Estimates, from a fitted model

Columns: ML-estimated bulk modulus B [GPa]; ML-estimated formation enthalpy [eV per atom]
PN 59 -0.02
TiSi3C2N2O9 55 -2.18
SbNO 28 -0.48
NiGe3S4 48 -0.41
Fe2Sm2CaO7 160 -2.92
Pd2ScB2As [I4/mmm, tetragonal] 160 -0.64
ZrSrSiO5 110 -3.52
V3Sb4.9Te2.1 65 -0.26
Cu2SiO4 100 -1.79
Nb3O4 220 -2.47
FeOs4 360 0.02
Cr3Ni 200 0.04
IrI3 23 -0.22
NiMnCo2Al4 150 -0.51
Yb4B5O13 160 -3.29
BaZr0.95Hf0.05Sm2O6 130 -3.69
Pt2Si0.8B0.2 [I4/mmm] 230 -0.53
Cr2PbGe2Se8 [C2/c, monoclinic] 39 -0.52
GdIr 120 -0.70
SrCS3 33 -1.07
PdFe2O4 170 -1.42
SnAsO4 44 -1.64
NbP0.114Si0.836 [I4_1md, tetragonal] 200 -0.71
Yb2Si4CN6 170 -1.36
CoTa4S8 90 -1.15
NaOs4Sb12 110 -0.14
Sc3Fe 70 -0.16
CrAl2 110 -0.16
Mn0.9Al0.1O2 180 -1.96
Tl1.74Cd0.26Mn2O7 [Fd-3m, cubic] 200 -1.49
As4H4S6NCl 17 -0.20
Ba2RhO3Br 63 -2.28